PdCu<sub>3</sub> contact on 4H-SiC(0001) / ML-r2SCAN with HSE06 band edges (remark: this method failed a lab check) / Schottky barrier Φ<sub>n</sub>: 1.6 eV
Mo<sub>3</sub>Ga contact on β-Ga<sub>2</sub>O<sub>3</sub>(001) / ML-r2SCAN with HSE06 band edges (remark: this method failed a lab check) / Schottky barrier Φ<sub>n</sub>: 0.6 eV